Estimated by a model fitted to DFT

With ML-predicted r2SCAN+rVV10, we obtain for hexagonal ZrB2(0001)/TiO2(101) [P4_2/mnm] (remark: this method failed a lab check: work of separation) a work of separation of 3.51 J/m².

Calculations on Ce(111) on B-ended HfB2(0001) (aluminium diboride structure) with ML-predicted r2SCAN+rVV10 (remark: this method has passed no lab check, and failed one on pairs that react) yield a work of separation of 5.69 J/m².

Calculations on tetragonal W2B(211)/α-W(110) with ML-predicted r2SCAN+rVV10 yield a work of separation of 6.29 J/m².

With ML-predicted r2SCAN+rVV10, we obtain for tetragonal SrGa4(112)/B2 LiTl(110) a work of separation of 1.14 J/m².

Calculations on Cmcm NbB(111) on Pm-3m LaZn(111) with ML-predicted r2SCAN+rVV10 yield a work of separation of 3.02 J/m².

Calculations on tetragonal V8N(110)/rhombohedral RbLuS2(10-14) with ML-predicted r2SCAN+rVV10 (remark: this method failed a lab check: work of separation) yield a work of separation of 1.31 J/m².

Calculations on NaCl-type PaN(100)/β-Mn-type Mo3Al2C(100) with ML-predicted r2SCAN+rVV10 yield a work of separation of 3.17 J/m².

Calculations on cubic Ir(111)/hexagonal ScB2(0001) with ML-predicted r2SCAN+rVV10 yield a work of separation of 5.41 J/m².

With ML-predicted r2SCAN+rVV10, we obtain for I4/mcm Hf2Si(101) on Pm-3m Ti3InN(100) a work of separation of 3.36 J/m².

With ML-predicted r2SCAN+rVV10, we obtain for a V(110)/V-ended VB2(0001) stack (remark: this method has passed no lab check, and failed one on pairs that react) a work of separation of 5.48 J/m².

With ML-predicted r2SCAN+rVV10, we obtain for tetragonal WO3(001)/orthorhombic MgGeN2(010) a work of separation of 0.94 J/m².

Calculations on orthorhombic ZrGe2(001)/orthorhombic Sc2S3(001) with ML-predicted r2SCAN+rVV10 (remark: this method failed a lab check: work of separation) yield a work of separation of 0.85 J/m².

Calculations on tetragonal ZrSiSe(001)/cubic HoTl(111) with ML-predicted r2SCAN+rVV10 yield a work of separation of 1.17 J/m².

Calculations on P-3m1 Ni2In3(0001) on Fm-3m Ca(110) with ML-predicted r2SCAN+rVV10 yield a work of separation of 2.02 J/m².

With ML-predicted r2SCAN+rVV10, we obtain for orthorhombic VB(010)/tetragonal InGaAs2(001) [zincblende (100)] (remark: this method failed a lab check: work of separation) a work of separation of 2.75 J/m².

Calculations on Fm-3m TiC(100) on Pmn21 Cu2HgSiS4(010) with ML-predicted r2SCAN+rVV10 (remark: this method failed a lab check: work of separation) yield a work of separation of 0.94 J/m².

Calculations on Cmcm Zr3AlN(021) on P42/mnm MgH2(110) with ML-predicted r2SCAN+rVV10 (remark: this method failed a lab check: work of separation) yield a work of separation of 2.2 J/m².

Calculations on Pca21 HfO2(210) on Pbcn MgNb2O6(100) with ML-predicted r2SCAN+rVV10 yield a work of separation of 2.23 J/m².

With ML-predicted r2SCAN+rVV10, we obtain for cubic Rb2PtCl6(100)/cubic Rb2PbCl6(110) a work of separation of 0.14 J/m².

With ML-predicted r2SCAN+rVV10, we obtain for hexagonal WC(11-20)/anti-ThCr2Si2-type Gd2BiO2(001) a work of separation of 3.17 J/m².

Calculations on zircon-type CaCrO4(110)/cubic K2Pt(111) with ML-predicted r2SCAN+rVV10 yield a work of separation of 0.49 J/m².

With ML-predicted r2SCAN+rVV10, we obtain for cubic YPt3(110)/hexagonal GaN(11-20) (remark: this method failed a lab check: work of separation) a work of separation of 2.58 J/m².

With ML-predicted r2SCAN+rVV10, we obtain for cubic Laves phase HfMo2(100)/NaCl-type TbAs(100) a work of separation of 2.56 J/m².

Calculations on cubic CuI(111)B/trigonal CaZn2As2(0001) with ML-predicted r2SCAN+rVV10 yield a work of separation of 0.53 J/m².

With ML-predicted r2SCAN+rVV10, we obtain for bcc Cs(110)/cubic CdF2(110) (remark: this method failed a lab check: work of separation) a work of separation of 1.17 J/m².

Calculations on cubic Fe(110)/hexagonal MoS2(0001) with ML-predicted r2SCAN+rVV10 (remark: this method failed a lab check: work of separation) yield a work of separation of 1.45 J/m².

Calculations on tetragonal Mo2B(101)/cubic Bi2Sn2O7(110) with ML-predicted r2SCAN+rVV10 (remark: this method failed a lab check: work of separation) yield a work of separation of 2.13 J/m².

With ML-predicted r2SCAN+rVV10, we obtain for cubic CaF2(110)/cubic GaSb(110) a work of separation of 0.26 J/m².

With ML-predicted r2SCAN+rVV10, we obtain for wolframite-type ZnWO4(010)/monazite-type LaVO4(010) a work of separation of 0.6 J/m².

With ML-predicted r2SCAN+rVV10, we obtain for hexagonal Tc(10-11)/MAX-phase Zr2InN(0001) a work of separation of 4.96 J/m².

With ML-predicted r2SCAN+rVV10, we obtain for α-W(100)/monoclinic Ta2O5(110) (remark: this method failed a lab check: work of separation) a work of separation of 2.41 J/m².

With ML-predicted r2SCAN+rVV10, we obtain for cubic PdCu3(100)/orthorhombic OsP2(101) (remark: this method failed a lab check: work of separation) a work of separation of 3.03 J/m².